ML-r2SCAN+U and HSE06 gives Ti4CaO8 (Cm) a static dielectric constant of 28.8.
ML-PBE0 gives Ca4TiPd3Si4O20 (P-1) a static dielectric constant of 13.5.